Estimates from a network trained on simulations for known or invented materials (not first-principles results).

Task: estimate the ML-DFT (r2SCAN) result for InZn2TiHf (Amm2, orthorhombic).
Answer: absorption of a small sphere in water (400 to 700 nm) 15.5 μm²/μm³

Task: estimate the ML-DFT (r2SCAN) result for GaNi6Zn2 (C2/m, monoclinic).
Answer: absorption of a small sphere in water (400 to 700 nm) 21.5 μm²/μm³

Q: What does ML-DFT (r2SCAN) give for Ir2TaTiLa (P6_3/m, hexagonal)?
A: The absorption of a small sphere in water (400 to 700 nm) is 13.3 μm²/μm³.

Task: estimate the ML-DFT (r2SCAN) result for IrTi2O6 (Pmma, orthorhombic).
Answer: absorption of a small sphere in water (400 to 700 nm) 7.38 μm²/μm³